A fitted model's guesses for possibly hypothetical materials (not simulated directly)

According to ML-HSE06, C16H16N4O6S2 in P-1 has a predicted E_gap of 3.41 eV.
According to ML-HSE06, Er2B2O5Cl2 in Pbam (remark: 4f levels left out) has a predicted E_gap of 6.54 eV.
At the ML-HSE06 level, Y4Te3Po4 in C2/m shows a predicted E_gap of 1.32 eV.
At the ML-HSE06 level, ScAsS3 in P21/m shows a predicted E_gap of 1.44 eV.
At the ML-HSE06 level, Ba2Y2S5 in Pnma shows a predicted E_gap of 2.68 eV.
At the ML-HSE06 level, Li3Te3Br10O3F5 in C2 shows a predicted E_gap of 2.74 eV.
At the ML-HSE06 level, PoTeAu3Se7 in Amm2 shows a predicted E_gap of 0.00 eV.
At the ML-HSE06 level, K6U5V2O23 in P21/c shows a predicted E_gap of 3.67 eV.
At the ML-HSE06 level, CdPt3O6 in Cmmm shows a predicted E_gap of 1.11 eV.
According to ML-HSE06, MgMoF5 in P21/c has a predicted E_gap of 4.01 eV.
At the ML-HSE06 level, ordered Sn0.25Ge0.25Si0.5 in Pna21 shows a predicted E_gap of 0.90 eV.
At the ML-HSE06 level, RbCa2Y3In2Te8 in C2/m shows a predicted E_gap of 1.07 eV.